Machine-learning estimates, not calculations

1. CaSe(100) on a TiS2(0001) substrate: ML-predicted r²SCAN+rVV10 work of separation 0.41 J m⁻²
2. monazite-structured LaPO4(001)–Ni(001) interface: ML-predicted r²SCAN+rVV10 (remark: this method failed a lab check: a work of adhesion's change between two substrates) work of separation 1.14 J m⁻²
3. NbPd3(001) on a MgAs4(101) substrate: ML-predicted r²SCAN+rVV10 (remark: this method failed a lab check: work of separation) work of separation 2.48 J m⁻²
4. Al(110) on an Ir4Si5(001) substrate: ML-predicted r²SCAN+rVV10 work of separation 2.89 J m⁻²
5. CuRhO2(10-14) on a hexagonal CdSe(11-20) substrate: ML-predicted r²SCAN+rVV10 work of separation 0.94 J m⁻²
6. Hf2Si(101) on a PtTe(0001) substrate: ML-predicted r²SCAN+rVV10 work of separation 1.81 J m⁻²
7. Ni3C(01-12) on a GaPO4(10-12) substrate: ML-predicted r²SCAN+rVV10 (remark: this method failed a lab check: work of separation) work of separation 1.81 J m⁻²
8. Pm-3n Cr3Si(110) on P213 CoSi(110): ML-predicted r²SCAN+rVV10 work of separation 5.64 J m⁻²
9. R3m MoS2(0001) on Cmcm DyCl3(001): ML-predicted r²SCAN+rVV10 work of separation 0.18 J m⁻²
10. Cmcm ZrSi2(010) on Fm-3m ThSe(100): ML-predicted r²SCAN+rVV10 work of separation 2.28 J m⁻²
11. CuBr(110) on a Bi2Te3(0001) substrate: ML-predicted r²SCAN+rVV10 work of separation 0.23 J m⁻²
12. CdSnAs2(110) on a ThSe2(101) substrate: ML-predicted r²SCAN+rVV10 work of separation 0.63 J m⁻²
13. R-3m RbPrSe2(10-14) on F-43m AlSb(110): ML-predicted r²SCAN+rVV10 work of separation 0.5 J m⁻²
14. TaN(10-10) [P-6m2] on a Li2PdO2(001) substrate: ML-predicted r²SCAN+rVV10 (remark: this method failed a lab check: work of separation) work of separation 0.65 J m⁻²
15. P-3m1 CaO2H2(0001) on Fddd Ag2SeO4(001): ML-predicted r²SCAN+rVV10 work of separation 0.42 J m⁻²
16. fluorite-structured NiSi2(110)–Pb(001) interface: ML-predicted r²SCAN+rVV10 (remark: this method has passed no lab check, and failed one on pairs that react) work of separation 1.12 J m⁻²
17. Ta2N(11-2-1) on a TiO2(101) [P42/mnm] substrate: ML-predicted r²SCAN+rVV10 (remark: this method failed a lab check: work of separation) work of separation 2.85 J m⁻²
18. V3B4(001) on a CdBr2(0001) [4H polytype] substrate: ML-predicted r²SCAN+rVV10 (remark: this method failed a lab check: work of separation) work of separation 1 J m⁻²
19. TiH2(101) on a NaHoS2(10-14) substrate: ML-predicted r²SCAN+rVV10 (remark: this method failed a lab check: work of separation) work of separation 0.74 J m⁻²
20. HoRh(111) on an Ag2BaSnSe4(010) substrate: ML-predicted r²SCAN+rVV10 (remark: this method failed a lab check: work of separation) work of separation 2.21 J m⁻²
21. Re(0001) on a TiSi2(001) [Fddd] substrate: ML-predicted r²SCAN+rVV10 work of separation 5.38 J m⁻²
22. PbBr2(001) on a Sc2O2S(0001) substrate: ML-predicted r²SCAN+rVV10 work of separation 0.28 J m⁻²
23. Ag4SiO4(101) on a Li2Se(111) substrate: ML-predicted r²SCAN+rVV10 work of separation 1.36 J m⁻²
24. Au(111) on Zr-ended SrZrO3(101) (orthorhombic perovskite structure): ML-predicted r²SCAN+rVV10 (remark: this method failed a lab check: a work of adhesion's change between two substrates) work of separation 1 J m⁻²
25. P63mc MoN(10-10) on Pmc21 InGaN2(100) [wurtzite (11-20)]: ML-predicted r²SCAN+rVV10 (remark: this method failed a lab check: work of separation) work of separation 2.5 J m⁻²
26. P63mc BeO(11-20) on Fm-3m NaI(100): ML-predicted r²SCAN+rVV10 work of separation 0.29 J m⁻²
27. P63/mmc Lu(0001) on R-3c Ti2O3(0001): ML-predicted r²SCAN+rVV10 work of separation 2.84 J m⁻²
28. Ag(111) on a TiAl3(101) substrate: ML-predicted r²SCAN+rVV10 work of separation 2.48 J m⁻²
29. δ-MoN-structured MoN(10−11)–Ag(001) interface: ML-predicted r²SCAN+rVV10 (remark: this method has passed no lab check, and failed one on pairs that react) work of separation 2.08 J m⁻²
30. IrSi(010) on a cubic CdSe(110) substrate: ML-predicted r²SCAN+rVV10 (remark: this method failed a lab check: work of separation) work of separation 1.39 J m⁻²
31. Pd3Sn(100) on a WS2(0001) substrate: ML-predicted r²SCAN+rVV10 (remark: this method failed a lab check: work of separation) work of separation 1.37 J m⁻²
32. PrSF(001) on a cubic PbTiO3(100) substrate: ML-predicted r²SCAN+rVV10 work of separation 1.17 J m⁻²